Surrogate-model predictions

ML-estimated r²SCAN+rVV10 gives P6_3/mmc Ti2GaC(0001) deposited on Fd-3m LaPt2(110) an interface separation energy of 3.98 J m-2.
ML-estimated r²SCAN+rVV10 gives R-3m Bi2Te3(0001) deposited on P6_3/mmc TlInS2(0001) an interface separation energy of 0.25 J m-2.
ML-estimated r²SCAN+rVV10 gives Fd-3m NdPt2(100) deposited on P6_3mc ZnO(10-10) (remark: this method failed a lab check: work of separation) an interface separation energy of 2.43 J m-2.
ML-estimated r²SCAN+rVV10 gives Fm-3m DyH2(111) deposited on P6/mmm NbB2(0001) an interface separation energy of 3.34 J m-2.
ML-estimated r²SCAN+rVV10 gives P6_3/mmc Ti2AlC(0001) deposited on Pm-3n Nb3Te(110) an interface separation energy of 3.96 J m-2.
ML-estimated r²SCAN+rVV10 gives Pm-3m LaPd3(111) deposited on P6/mmm HfB2(0001) an interface separation energy of 3.96 J m-2.
ML-estimated r²SCAN+rVV10 predicts that Fm-3m Au(100) deposited on Fm-3m ZrC(100) has an interface separation energy of 2.45 J m-2.
ML-estimated r²SCAN+rVV10 predicts that P63/mcm Ti5Si3(0001) on P-6m2 ZrTe(10-10) has an interface separation energy of 1.62 J m-2.
ML-estimated r²SCAN+rVV10 gives P-42_1c Pd4Se(110) deposited on Pm-3m NdCd(100) an interface separation energy of 4.11 J m-2.
ML-estimated r²SCAN+rVV10 gives P4/mmm NbIr(110) deposited on I-4 ZnIn2Se4(100) (remark: this method failed a lab check: work of separation) an interface separation energy of 1.98 J m-2.
ML-estimated r²SCAN+rVV10 predicts that La(111) on YB6(111) (calcium hexaboride structure) (remark: this method has passed no lab check, and failed one on pairs that react) has a work of interfacial separation per unit area of 2.06 J m-2.
ML-estimated r²SCAN+rVV10 gives Pnnm Pd2B(010) deposited on Pbcn FeAl3Si2(100) an interface separation energy of 3.07 J m-2.